Values estimated by a neural network for materials that may not exist (not simulated directly):

formula; space group; functional; interband ε2 (0.5 eV)
yttrium dodecaboride (YB₁₂); Fm-3m, No. 225; ML-DFT (r2SCAN); 7.5
MoV₂B₂; P4/mbm, No. 127; ML-DFT (r2SCAN); 76